Machine-learning estimates, not calculations

ML-predicted HSE06 predicts that a S substitutional on O next to a Na substitutional on Mg (S(O)–Na(Mg)) in periclase (MgO) has a binding energy of the complex (Na(Mg)[0] + S(O)[3+] -> (Na(Mg)–S(O))[3+], positive if bound) of 2.29 eV.
estimated HSE06 gives In on Ge's site next to interstitial Cr in diamond-cubic Ge (Fd-3m) (remark: shallow levels aren't counted) a (+/0) donor level above the valence band of 0.41 eV.
ML-HSE06 gives As on Ga's site next to Sn on Ga's site in β-Ga2O3 (C2/m) a binding energy of the complex (As(Ga)[0] + Sn(Ga)[+] -> (As(Ga)–Sn(Ga))[+], positive if bound) of 0.05 eV.
ML-estimated HSE06 gives a Ni interstitial defect next to a Fe substitutional on Ti (Ni(i)–Fe(Ti)) in tetragonal TiSrO3 (I4/mcm) a binding energy of the complex (Fe(Ti)[+] + Ni(i)[2+] -> (Fe(Ti)–Ni(i))[3+], positive if bound) of 0.07 eV.
ML-HSE06 gives a Mo substitutional on B next to a C substitutional on B (Mo(B)–C(B)) in BN (F-43m) a binding energy of the complex (Fermi level in the middle of the gap, positive if bound) of -0.36 eV.
ML-estimated HSE06 predicts that a C interstitial defect next to a F substitutional on O (C(i)–F(O)) in α-quartz SiO2 (P3221) has a binding energy of the complex (Fermi level in the middle of the gap, positive if bound) of 1.94 eV.
ML-HSE06 gives a Zn substitutional on Al next to a Fe substitutional on Al (Zn(Al)–Fe(Al)) in 2H-AlN a binding energy of the complex (Fe(Al)[-] + Zn(Al)[-] -> (Fe(Al)–Zn(Al))[2-], positive if bound) of -0.49 eV.
ML-predicted r2SCAN predicts that diffusion of C-site Zr via C vacancies in 4H-SiC (neutral) has a migration barrier of 5.16 eV.